Surrogate-model predictions

{"formula": "monoclinic HfO2", "sg": "P21/c", "case": "arsenic substituting for oxygen next to a Cu_Hf substitution", "xc": "ML-HSE06", "remark": "shallow levels aren't counted", "-3/-4 thermodynamic level below the CBM [eV]": 1.76}
{"formula": "wurtzite ZnO", "case": "Na at a site normally held by Zn paired with the Na-on-Zn substitution at nearest-neighbour distance", "xc": "ML-HSE06", "remark": "shallow levels aren't counted", "-1/-2 thermodynamic level below the CBM [eV]": 2.04}
{"formula": "β-Ga2O3", "case": "N on O's site next to interstitial Ni", "xc": "estimated HSE06", "remark": "shallow levels aren't counted", "distance of the 0/-1 level below the conduction band [eV]": 0.38}
{"formula": "h-BN", "sg": "P63/mmc", "case": "W on the B sublattice and N on the B sublattice on neighbouring sites", "xc": "ML-estimated HSE06", "remark": "shallow levels aren't counted", "charge transition level (+3/+2) below the conduction band minimum [eV]": 4.79}
{"formula": "m-ZrO2", "case": "first-neighbour pair formed by one Cd atom in place of a host Zr atom and one Nb atom in place of a host Zr atom", "xc": "ML-estimated HSE06", "remark": "shallow levels aren't counted", "transition level below conduction band (-1/-2) [eV]": 0.97}
{"formula": "molybdenite (MoS2)", "sg": "P63/mmc", "case": "substitutional Si on the Mo site next to Mg on the Mo sublattice", "xc": "estimated HSE06", "remark": "shallow levels aren't counted", "CBM-referenced depth of ε(0/-1) [eV]": 1.15}
{"formula": "α-quartz GeO2", "sg": "P3121", "case": "nearest-neighbour pair of Co at an interstitial site and Ti substituting for Ge", "xc": "ML-predicted HSE06", "remark": "shallow levels aren't counted", "+1/-1 thermodynamic level below the CBM [eV]": 0.52}
{"formula": "β-Si3N4", "case": "O_N-Sb_Si pair", "xc": "ML-estimated HSE06", "remark": "shallow levels aren't counted", "transition level below conduction band (+2/0) [eV]": 3.87}
{"formula": "alpha-GaN", "case": "nearest-neighbor pair of an extra, interstitial manganese atom and tin at a gallium site", "xc": "surrogate HSE06", "remark": "shallow levels aren't counted", "charge transition level (+3/+2) below the conduction band minimum [eV]": 2.2}
{"formula": "InGaZnO4", "sg": "P2/m", "case": "nearest-neighbour pair of the In vacancy and the Nb_Zn substitutional defect, an ordered alloy", "xc": "surrogate HSE06", "remark": "shallow levels aren't counted", "energy of the +1/0 transition below the conduction band bottom [eV]": 2.16}
{"formula": "α-quartz O2Si", "case": "defect pair of a vanadium interstitial and a fluorine dopant on an oxygen site", "xc": "ML-predicted DFT-HSE06", "remark": "shallow levels aren't counted", "(1+/0) defect level below the bottom of the conduction band [eV]": 3.15}
{"formula": "bixbyite Y2O3", "case": "single O interstitial in the first coordination shell of the P_O substitutional defect", "xc": "ML-HSE06", "remark": "shallow levels aren't counted", "ε(+5/+3) measured down from the conduction band edge [eV]": 4.44}
{"formula": "zinc-blende BAs", "case": "Fe on B's site next to interstitial Ni", "xc": "ML-HSE06", "remark": "shallow levels aren't counted", "ε(+1/-1) measured down from the conduction band edge [eV]": 1.17}
{"formula": "zinc-blende GaP", "case": "N on P's site next to interstitial Cr", "xc": "ML-HSE06", "remark": "shallow levels aren't counted", "+2/+1 thermodynamic level below the CBM [eV]": 2.1}
{"formula": "ZnTe", "sg": "F-43m", "case": "Zn vacancy adjacent to the Sr_Zn substitutional defect", "xc": "ML-estimated HSE06", "remark": "shallow levels aren't counted", "transition level below conduction band (-1/-2) [eV]": 1.7}
{"formula": "bixbyite In2O3", "sg": "Ia-3", "case": "N on O's site next to interstitial K", "xc": "surrogate HSE06", "remark": "shallow levels aren't counted", "+1/0 level below the conduction band minimum [eV]": 1.15}